Machine-learning estimates

Crystal; Space group; Method; Result
cubic FeS₂ (100) on top of tetragonal InGaAs₂ (001) [zincblende (100)], coincidence cell 2; -; ML-r2SCAN+rVV10 with HSE06 band edges; VBO (film − the substrate) -1.27 eV
K₃NaCuNiPS₆; Cc; ML-r²SCAN; me* 5.5 m0